| formula | space group | case | method | remark | result |
|---|---|---|---|---|---|
| amorphous zirconium titanium aluminum oxynitride (Ti/(Zr+Ti+Al) = 0.24, Al/(Zr+Ti+Al) = 0.23, N/(N+O) = 0.13) | - | - | ML-r2SCAN+rVV10 | a learned potential made the glass | mass density (ρ) 4.76 g/cc |
| amorphous Si35Zr34Y31 oxide | - | - | ML-r2SCAN+rVV10 | a learned potential made the glass | mass density (ρ) 4.37 g/cc |
| CuIn2PSe2(1 0 0) | I-4m2 | from the bulk band edges | ML-HSE06 hybrid DFT | - | ionization potential 5.32 eV |
| Mo3Co on top of amorphous HfO2 | - | - | ML-r2SCAN meta-GGA | a learned potential made the glass; this method failed a lab check | effective work function 3.92 eV |
| Sr6MgZn | I4/mmm | - | ML-r2SCAN meta-GGA | - | bulk modulus B 15.8 GPa |
| GaSe | R3m | As on Se's site, in the growth that favours it most | ML-r2SCAN+rVV10 with HSE06 band edges | further charges may be stable | defect formation energy with E_F halfway between the VBM and CBM 0.42 eV |
| amorphous Y0.42Ge0.37Ni0.21 | - | - | ML-r2SCAN with HSE06's shift | a learned potential made the glass; this method failed a lab check | predicted Tauc bandgap E_g 2.40 eV |
| KTl2InBr6 | R-3 | - | ML-HSE06 hybrid DFT | - | predicted band gap 3.82 eV |
| Sr8MnRhAu2 | I-4m2 | - | ML-r2SCAN meta-GGA | - | shear modulus 11.4 GPa |
| Sr0.5Ba0.5HfO3/Ca0.5Ba0.5HfO3 interface on SrZrO3(001) | - | - | an ML model of a dielectric-dependent hybrid + SOC | this method failed a lab check | E_v(first layer) - E_v(second layer) 0.02 eV |
| tetragonal YSi2(001) on top of InF3(01-12), coincidence cell 3 | - | - | ML-r2SCAN+rVV10 with HSE06 band edges | this method failed a lab check | Schottky barrier to the conduction band 0.48 eV |
| AgThS6 | C2 | - | ML-r2SCAN+rVV10 | - | shear modulus 12.8 GPa |